Estimated by a model fitted to DFT

surrogate r²SCAN+rVV10 gives cubic BaF2(111) with an orthorhombic Pd3S(110) overlayer (remark: this method failed a lab check: work of separation) a work of separation W_sep of 0.46 J m⁻².